crystal, symmetry, system, theory, remark, result
"In0.5625Al0.0625Ga0.375As/GaAsSb (Sb content 12.5%) heterostructure, coherently strained to (001)-oriented AlSb", -, -, ML-HSE06 with spin–orbit coupling, this method failed a lab check, VBO (first layer − the second layer) -0.3 eV
La1 S3 Sn2(103), Immm, -, ML-RPBE, -, RPBE-calculated sulfur adsorption energy ΔE_S* -0.1 eV
amorphous Sn0.36Sb0.38Te0.26, -, -, ML-r2SCAN+rVV10, a learned potential made the glass, per-atom formation energy 0.0 eV per atom
Cu1 N3 Zr2, R3m, "neutral N vacancy, N-rich", ML-r²SCAN, -, ΔE_f 2.9 eV